A fitted model's guesses for known or invented materials (not first-principles results):

- tetragonal Ni6SiGa (P4/mmm): ML-r2SCAN resistivity times mean free path along best axis 16.8 ×10⁻¹⁶ Ω m²
- Ba2OsPtTl4 (Amm2): ML-r2SCAN resistivity times mean free path along best axis 18.2 ×10⁻¹⁶ Ω m²
- orthorhombic Fe3CoAl4 (Cmmm): ML-r2SCAN resistivity times mean free path along best axis 20.6 ×10⁻¹⁶ Ω m²
- IrCuGa2 (P4/mmm): ML-r2SCAN resistivity times mean free path along best axis 11.7 ×10⁻¹⁶ Ω m²
- tetragonal Sr2Ca2Mg2Ag5Sn7 (P-42m): ML-r2SCAN resistivity times mean free path along best axis 17.4 ×10⁻¹⁶ Ω m²
- Cu2AgAu2 (P4/mbm): ML-r2SCAN resistivity times mean free path along best axis 11.2 ×10⁻¹⁶ Ω m²
- CaYZn15Rh2 (P2/m): ML-r2SCAN resistivity times mean free path along best axis 14.1 ×10⁻¹⁶ Ω m²
- hexagonal Ba3Zn2Mg4 (P-6m2): ML-r2SCAN resistivity times mean free path along best axis 18.2 ×10⁻¹⁶ Ω m²
- monoclinic SrRh2Si2 (P21/c): ML-r2SCAN resistivity times mean free path along best axis 27.1 ×10⁻¹⁶ Ω m²
- Hf2Ta8Ti7Mn4 (I-4m2): ML-r2SCAN resistivity times mean free path along best axis 9.9 ×10⁻¹⁶ Ω m²
- hexagonal CaRuCu3 (P63/mmc): ML-r2SCAN resistivity times mean free path along best axis 14.6 ×10⁻¹⁶ Ω m²
- rhombohedral Hf4N3 (R3m): ML-r2SCAN resistivity times mean free path along best axis 21.1 ×10⁻¹⁶ Ω m²
- tetragonal SrNiZnPt2 (I-4m2): ML-r2SCAN resistivity times mean free path along best axis 19.2 ×10⁻¹⁶ Ω m²
- tetragonal V5Mo4Al (P-4m2): ML-r2SCAN resistivity times mean free path along best axis 10.8 ×10⁻¹⁶ Ω m²
- YCr2Sn2C (P4/mmm): ML-r2SCAN resistivity times mean free path along best axis 22.7 ×10⁻¹⁶ Ω m²
- tetragonal FePt5Ni (P4/mmm): ML-r2SCAN resistivity times mean free path along best axis 8.3 ×10⁻¹⁶ Ω m²